Mn2Nb3AsO12 (Pc, monoclinic)
functional: ML-r2SCAN+U shifted to the HSE06 gap
estimated onset above band gap: 0.127 eV

Pt(110) (Fm-3m) on top of Cr2AlC(10-10) (P63/mmc)
functional: ML-r2SCAN+rVV10
shortest distance across: 2.20 Å

Ca2InF6 (P-1, triclinic)
functional: ML-DFT (r2SCAN)
widest phonon gap: 0 cm-1

BaRuGeO (P4/nmm, tetragonal)
functional: ML-r2SCAN+rVV10
colour CIELAB (L*): 66.4